ML estimates (not first-principles results).

According to ML-r2SCAN, N and P on each other's sites in W3PN (Cmcm) (charge: 0) has an antisite pair formation energy (nearby sites) of 2.87 eV.

According to ML-r²SCAN+rVV10, the (Te_Si + Si_Te) defect complex in SiTe$_{2}$ (silicon ditelluride) (P$\bar{3}$m1) (charge: 0) has an antisite pair formation energy (nearby sites) of 1.25 eV.

According to ML-r2SCAN, the (B_Mn + Mn_B) defect complex in Mn$_{3}$B$_{2}$ (P4/mbm) (charge: 0) has an antisite pair formation energy (nearby sites) of 4.58 eV.

At the ML-r2SCAN level, the (Cu_Mg + Mg_Cu) defect complex in MgGaCu$_{4}$Si$_{2}$Se$_{8}$ (Pmn2$_{1}$) (charge: 0) shows an antisite pair formation energy (nearby sites) of 0.02 eV.

At the ML-r2SCAN level, the (Pd_Sn + Sn_Pd) defect complex in Pd$_{8}$SnP$_{2}$ (C2/m) (charge: 0) shows an antisite pair formation energy (nearby sites) of 1.72 eV.

At the ML-r2SCAN level, the (Ge_Au + Au_Ge) defect complex in LaAuGe (Pnma) (charge: 0) shows an antisite pair formation energy (nearby sites) of 0.49 eV.

At the ML-r2SCAN level, Co and Ir on each other's sites in W2Co3Ir (P63/mmc) (charge: 0) shows an antisite pair formation energy (nearby sites) of -0.13 eV.

At the ML-r2SCAN level, the (Ir_Al + Al_Ir) defect complex in AlIr$_{3}$ (Pm$\bar{3}$m) (charge: 0) shows an antisite pair formation energy (nearby sites) of 1.21 eV.